Estimates, from a fitted model

For each compound: ML-estimated Debye temperature [K]; ML-estimated formation enthalpy [eV per atom]
Re0.73W0.27B2 = 704 -0.42
YGaPd = 248 -0.91
cesium zinc oxide Cs<sub>3</sub>ZnO<sub>2</sub> = 135 -1.33
bismuth antimonide BiSb = 154 -0.03
silver gallium bismuth selenide AgGa<sub>2</sub>BiSe<sub>2</sub> = 177 -0.39
Ca-Pd-Al compound CaPdAl<sub>3</sub> = 394 -0.61
indium mercury phosphide InHgP = 173 -0.11
tetragonal LaTmS<sub>2</sub>O (P4/nmm) = 290 -2.97
iron silicide FeSi<sub>4</sub> = 674 -0.20
B<sub>2</sub>Rh = 593 -0.26
calcium platinum antimonide CaPtSb = 243 -1.01
magnesium copper germanide MgCu<sub>2</sub>Ge<sub>2</sub> = 331 -0.12
Ta-Bi compound Ta<sub>3</sub>Bi = 228 -0.01
MnPHS<sub>3</sub> = 258 -0.52
sodium strontium phosphide NaSrP = 332 -0.97
V-W compound VW<sub>2</sub> = 369 -0.04